Estimated by a model fitted to DFT

With ML-predicted HSE06, we obtain for Sc on Hf's site next to Te on O's site in Hf0.5Zr0.5O2 in hafnia's polar orthorhombic form, with Hf and Zr in alternate (001) planes an equilibrium binding energy at the host's own trapped hole's level of 1.85 eV.
With ML-predicted HSE06, we obtain for a Co_i interstitial beside Ta on the Ce site in fluorite CeO2 a binding energy (positive if they attract) (Fermi level at mid-gap) of 0.34 eV.
With ML-predicted HSE06, we obtain for the nearest-neighbour configuration of Y on the Al sublattice and one N atom in place of a host O atom in θ-Al2O3 a fixed-charge binding energy for N_O(0) + Y_Al(0) → N_O–Y_Al(0) of -0.07 eV.
With estimated HSE06, we obtain for substitutional oxygen on the carbon sublattice beside bismuth at a silicon site in 3C-SiC a binding energy (attraction positive) for Bi_Si(+1) + O_C(+1) → Bi_Si–O_C(+2) of 0.23 eV.
Calculations on La substituting for Hf immediately neighbouring an extra Co atom between lattice sites in hafnon (HfSiO4) with ML-estimated HSE06 yield a neutral binding energy of 5.7 eV.
Calculations on Al on Ga's site next to N on O's site in β-Ga2O3 with ML-estimated HSE06 yield a binding energy associated with Al_Ga(0) + N_O(+2) → Al_Ga–N_O(+2) of -0.32 eV.
Calculations on substitutional selenium on the silicon sublattice next to a lithium interstitial in diamond cubic Si with estimated HSE06 yield a binding energy with pair and constituents neutral of 0.54 eV.
With surrogate HSE06, we obtain for substitutional phosphorus on the strontium sublattice beside indium on the strontium site in tetragonal SrTiO3 a binding energy with the Fermi level at the host's own trapped hole's level of 0.22 eV.
With ML-predicted HSE06, we obtain for the Cu_Zn-Cu_Zn pair in wurtzite ZnO (P63mc) a binding energy for all-neutral constituents of 0.19 eV.
With ML-HSE06, we obtain for Ca occupying one Al site adjacent to Ta at a site normally held by Al in w-AlN a binding energy of the +1 complex of 1.21 eV.
Calculations on substitutional Sc on the Hf sublattice next to a N atom at an interstitial site in HfO2 (Pca21) with estimated HSE06 yield a binding energy (positive if they attract) (Sc_Hf(-1) + N_i(0) → Sc_Hf–N_i(-1)) of 0.15 eV.
With ML-HSE06, we obtain for the Ga_O-Zr_Mg pair in rock-salt MgO (remark: shallow levels aren't counted) a E_C − ε(+3/+2) of 4.49 eV.